Output of a DFT surrogate for real and hypothetical materials (not simulated directly):

| Formula | Space group | System | Method | Remark | Result |
|---|---|---|---|---|---|
| cubic GeF₃ | Fm3̄m, No. 225 | - | ML-r2SCAN meta-GGA | - | shear modulus 19.5 GPa |
| SrNd8TlTe6 | I4/mmm | - | ML-r2SCAN+rVV10, from the Fermi surface | - | mean plasma frequency 3.39 eV |
| tantalum diboride contact on gallium nitride (0001̄) | - | - | ML-r2SCAN meta-GGA | - | interface energy 0.08 J/m² |
| melt-quenched amorphous Ge₀.₇₉Hf₀.₂₁O₁.₄₅₅N₀.₃₆₄ | - | - | ML-r2SCAN+rVV10 | a learned potential made the glass | formation energy -1.81 eV/atom |
| tetragonal ZnCrSiNi₁₂B | P4/mmm, No. 123 | - | ML-r2SCAN meta-GGA | - | plasma frequency 2.57 eV |
| monoclinic Li₆DyB₃O₉ | P2₁/c, No. 14 | lithium vacancy defect (Vac(Li)) | ML-HSE06 hybrid DFT | further charges may be stable; 4f levels left out | transition level above valence band (0/-1) 0.79 eV |
| triclinic Sc₃V₂PaO₁₂ | P1̄, No. 2 | (010) facet | ML-r2SCAN meta-GGA | - | surface energy 0.67 J/m2 |
| orthorhombic CaBa₂As₂ | Cmc2₁, No. 36 | zinc at the barium position (Zn(Ba)), optimal growth conditions for forming the defect | ML-r2SCAN+rVV10 with HSE06 band edges | further charges may be stable | formation energy with Fermi level in mid gap 1.71 eV |
| orthorhombic Mg₃Na₂Te₄ | Pna2₁, No. 33 | - | ML-r2SCAN meta-GGA | - | electronic permittivity 4.73 |
| tetragonal Ho₄Li₅Si₄O₁₆F | I4̄, No. 82 | - | ML-r2SCAN meta-GGA | without LO-TO splitting | highest zone-center phonon frequency 983 cm-1 |
| P-421m BaSe3(100) on Pm-3m PbTiO3(100) | - | - | ML-r2SCAN+rVV10 with HSE06 band edges | - | valence offset (film less substrate) 0.73 eV |
| hexagonal Ti₃Se₄ (112̄0)/hexagonal SrP (101̄0) interface | - | - | ML-r2SCAN+rVV10 | this method failed a lab check | work of separation 1.09 J/m² |
| Hf3Cs3CoAs2 | P-62m | - | ML-r2SCAN meta-GGA | - | shear modulus 15.0 GPa |
| ScIn₃ contact on AlGaN₂ (101̄0) | - | - | ML-r2SCAN with HSE06 band edges | this method failed a lab check | electron barrier 1.44 eV |
| rhombohedral Mo₂HfNaN₄ | R3̄m, No. 166 | - | ML-r2SCAN, quasi-harmonic to first order | - | mean linear thermal expansion at 300 K by r2SCAN 8.2 10⁻⁶/K |
| monoclinic Ag₃Tl₃SeSF₂ | C2/c, No. 15 | - | ML-r2SCAN and HSE06 | - | static dielectric constant 25.0 |
| rhombohedral NiK₃S₂ | R3̄c, No. 167 | - | ML-r2SCANh | - | static dielectric constant 6.9 |
| orthorhombic nickel monosilicide (001)/tetragonal MgAs₄ (100) | - | - | ML-r2SCAN+rVV10 with HSE06 band edges | this method failed a lab check | electron barrier 0.86 eV |
| Li(110) on B-ended MgB2(10−14) (aluminium diboride structure) | - | - | ML-r2SCAN+rVV10 | this method failed a lab check | work of separation 1.86 J/m² |
| rhombohedral Ra₃SeO₆ | R3̄, No. 148 | - | ML-r2SCAN+U+rVV10 | - | predicted band gap 3.11 eV |
| orthorhombic CdCu₂GeSe₂S₂ | Fmm2, No. 42 | nickel at the copper position (Ni(Cu)), optimal growth conditions for forming the defect | ML-r2SCAN with HSE06 band edges | further charges may be stable | formation energy with Fermi level in mid gap 0.63 eV |
| melt-quenched amorphous Si₁₀Te₆₂Se₂₈ (at.%) | - | - | ML-r2SCAN+rVV10 | a learned potential made the glass | density 5.01 g/cm³ |
| melt-quenched amorphous In₈Si₁₇Te₇₅ (at.%) | - | - | ML-r2SCAN meta-GGA | a learned potential made the glass | static dielectric constant 18.4 |
| monoclinic CdI₂O₆ | P2₁, No. 4 | - | ML-r2SCAN meta-GGA | - | formation energy -0.58 eV/atom |
| trigonal GeS₂ | P3₁21, No. 152 | titanium at the germanium position (Ti(Ge)) | ML-HSE06 hybrid DFT | further charges may be stable | transition level above valence band (+1/0) 0.01 eV |
| aluminum nitride/In₀.₁₈₇₅Al₀.₃₇₅Ga₀.₄₃₇₅N heterostructure (substrate: In₀.₁₈₇₅Al₀.₈₁₂₅N(0001)) | - | - | ML-HSE06 + SOC | this method failed a lab check | hole barrier from the first layer into the second -0.50 eV |
| melt-quenched amorphous (Lu₂O₃)₀.₃₂₉(SiO₂)₀.₆₃(B₂O₃)₀.₀₄₁ | - | - | ML-r2SCAN meta-GGA | a learned potential made the glass | static dielectric constant 9.0 |
| monoclinic Sn₂GaIn₆ | C2/m, No. 12 | (112̄) facet | ML-r2SCAN meta-GGA | - | work function 4.00 eV |
| tetragonal In₅MgLa | P4/mmm, No. 123 | - | ML-r2SCAN meta-GGA | - | shear modulus 20.0 GPa |
| rhombohedral Nb₄Mn₉Sc₆O₃₀ | R3̄, No. 148 | - | ML-r2SCAN+U | - | shear modulus 70 GPa |
| iridium (111)/silicon nitride (0001) (β-silicon nitride type) | - | - | ML-r2SCAN+rVV10 | this method failed a lab check | work of separation 2.05 J/m² |
| monoclinic TiMn₇Ca₅Sr₃O₂₄ | Cm, No. 8 | - | ML-HSE06 hybrid DFT | - | predicted band gap 1.90 eV |